{"compound": "Cs2PuU3I12", "space_group": "#2", "method": "ML-r²SCAN+rVV10", "E(next same-spin CB) − E(lowest CB) [eV]": 0.02}